Estimates for ideal, clean interfaces

Pnma TiB(101) on Fddd TiSi2(111) by ML-predicted r²SCAN+rVV10 -> ideal work of separation 3.7 J/m2
film of C15 ScNi2(100) on fcc Pt(100) by ML-predicted r²SCAN+rVV10 -> ideal work of separation 5.6 J/m2
film of L12 HfIr3(110) on tetragonal Hf5Te4(110) by ML-predicted r²SCAN+rVV10 -> ideal work of separation 3.2 J/m2
film of oP10-CrB4(101) on orthorhombic Bi2TeO6(010) by ML-predicted r²SCAN+rVV10 (remark: this method failed a lab check: work of separation) -> ideal work of separation 2.9 J/m2
P4/nmm LaOCl(001) on Pm-3m ScF3(110) by ML-predicted r²SCAN+rVV10 -> ideal work of separation 0.8 J/m2
film of NiAs-type RhTe(10-10) on cubic ZrRh3(100) by ML-predicted r²SCAN+rVV10 -> ideal work of separation 2.8 J/m2
Cmcm CaSO4(100) on I41/amd LuPO4(100) by ML-predicted r²SCAN+rVV10 -> ideal work of separation 1.3 J/m2
film of tetragonal MnO2(100) on half-Heusler DyNiSb(100) by ML-predicted r²SCAN+rVV10 -> ideal work of separation 2.6 J/m2